Properties predicted by machine learning for known or invented materials:

compound  space group  case  functional  remark  result
La2Ta5MnGa7Ni  P-6m2  -  ML-r²SCAN  -  ω<sub>p</sub> 2.2 eV
copper magnesium oxide Cu<sub>2</sub>MgO<sub>4</sub>  I4<sub>1</sub>/a  missing Mg atom  ML-r²SCAN with HSE06 band edges  further charges may be stable  (0/1−) CTL above the VBM 1.0 eV
Sr3CaO4  Cmmm  Li on Ca's site  ML-DD-RSH-CAM  further charges may be stable  (0/1−) CTL above the VBM 1.8 eV
Th3Mg2Ga3Hg21Bi2P45  P-3m1  -  ML-r²SCAN+rVV10  -  estimated E<sub>gap</sub> 0.0 eV
Ba3AgSbO6  R-3c  (01-12) surface  ML-r²SCAN  -  ionization energy 3.4 eV
ordered HfGe<sub>0.25</sub>Sn<sub>0.75</sub>  P2<sub>1</sub>/m  neutral missing Hf atom, hafnium-rich environment  ML-r²SCAN  -  formation enthalpy 1.5 eV
TiNi on F-terminated diamond(111)  -  -  ML-r²SCAN  -  γ<sub>int</sub> -4.1 J m⁻²
Pm-3m TmIn3(100) on F-43m InAs(110)  -  -  ML-r²SCAN+rVV10 with HSE06 band edges  this method failed a lab check; 4f levels left out  n-type SBH -0.4 eV
melt-quenched amorphous BaO–HfO<sub>2</sub>–Ta<sub>2</sub>O<sub>5</sub> (53.5 mol% BaO, 39.6 mol% HfO<sub>2</sub>, 7 mol% Ta<sub>2</sub>O<sub>5</sub>)  -  -  ML-r²SCAN+rVV10  a learned potential made the glass  elastic modulus 63 GPa
lithium aluminum gallium phosphide Li<sub>3</sub>Al<sub>5</sub>GaP<sub>7</sub>  Ibam  -  ML-r²SCAN  -  estimated E<sub>gap</sub> 1.5 eV
hafnium copper phosphide HfCu<sub>2</sub>P<sub>2</sub>  P-3m1  neutral missing Cu atom, copper-rich environment  ML-r²SCAN  -  formation enthalpy 0.2 eV
lithium zinc aluminum arsenide LiZnAlAs<sub>2</sub>  P-4m2  -  ML-HSEsol  -  estimated E<sub>gap</sub> 1.6 eV
LiZn<sub>8</sub>Si<sub>4</sub>Ag<sub>7</sub>O<sub>20</sub>  Immm  -  ML-r²SCAN  -  effective mass of electrons 0.4 mₑ
LiIn<sub>3</sub>Ni<sub>3</sub>AgSe<sub>6</sub>S<sub>2</sub>  P-1  -  ML-r²SCAN+rVV10  -  effective mass of a hole (m*<sub>h</sub>) 2.2 mₑ
Ni2In on c-BN(110)  -  -  ML-r²SCAN with HSE06 band edges  this method failed a lab check  n-type SBH 2.7 eV
amorphous MgSiO<sub>3</sub>/1L WS<sub>2</sub>  -  -  ML-r²SCAN with hybrid band edges  a learned potential made the glass; this method failed a lab check  ΔE<sub>c</sub> (MgSiO<sub>3</sub> relative to WS<sub>2</sub>) 2.6 eV